Within an ML model of a dielectric-dependent hybrid with spin–orbit coupling, LaSc0.75Y0.25O3/Ba0.5Pb0.5SnO3 on Y0.5Bi0.5ScO3(001) (remark: this method failed a lab check) is found to have a barrier height for holes going from LaSc0.75Y0.25O3 to Ba0.5Pb0.5SnO3 of 0.0 eV.